Estimates from a network trained on simulations:

crystal, symmetry, theory, remark, result
Ba2PCl(10-14) [R-3m] on a LiAlGe(110) [F-43m] substrate, -, ML-r2SCAN+rVV10, this method failed a lab check, work of separation per unit area 0.85 J/m2
Mg2BeAs2, P3m1, ML-DFT-HSE06, -, high-frequency dielectric constant 9.6